Estimated by a model fitted to DFT

1. Pnma Pd3B(110) on P2/c MgWO4(010): ML-estimated r2SCAN+rVV10 (remark: this method failed a lab check: work of separation) work of separation 0.98 J/m²
2. film of tetragonal TiAl (001) on tetragonal WB (001): ML-estimated r2SCAN+rVV10 work of separation 5.72 J/m²